Learned estimates of DFT results for possibly hypothetical materials (not first-principles results)

When the oxygen self-interstitial (Oᵢ) in Ba3 O24 Re4 Tc2 [P2₁, #4] is calculated with ML-HSE (remark: further charges may be stable), the (0/-) level relative to the valence band maximum is 2.91 eV.
When Ca4Hf10Sc2AgRu3 [R-3m] is calculated with ML-r²SCAN, the heat of formation is -0.14 eV per atom.
We ran ML-r²SCAN on amorphous Co45Al31Ta24 oxynitride with 37% N (remark: a learned potential made the glass) and found that its formation energy per atom (ΔEf) is -1.98 eV per atom.
We ran ML-r²SCAN+rVV10 on Ca6 P5 [C2/m, #12] and found that its plasma frequency ωp is 1.35 eV.
We ran ML-r²SCAN+rVV10 on bilayer Mg₂Ga₂Se₅ (remark: this method failed a lab check) and found that its energy per unit area required to separate the layers is 0.250 J/m^2.
When a CoAsS(120)/Sr₂ZnN₂(110) junction is calculated with ML-r²SCAN+rVV10 (remark: this method failed a lab check), the work per unit area to separate the interface into two free surfaces is 1.19 J/m^2.
When Hf2 Se1 [Fd3̄m, #227] is calculated with ML-r²SCAN, the electron-phonon resistivity at 300 K is 70 uOhm cm.
We ran ML-r²SCAN on HfPd6Ge [Cmmm] and found that its bulk modulus K is 180 GPa.
When a (112̄0) slab of Al1 B1 Ga1 N3 [R3m, #160] (from the bulk band edges) is calculated with ML-HSE, the ionization potential (IP) is 6.28 eV.
We ran ML-r²SCAN+U on a (0 1 0) slab of H2 Mn1 O8 Se2 [P2₁/c, #14] (from the bulk band edges) and found that its ionization potential (IP) is 7.68 eV.
When the (103) surface of Tc3Rh2 [I4/mmm] is calculated with ML-r²SCAN, the WF is 4.61 eV.
We ran ML-r²SCAN on a dilute Pt solute in Hf [P63/mmc] and found that its impurity solution energy relative to its pure element is -0.97 eV.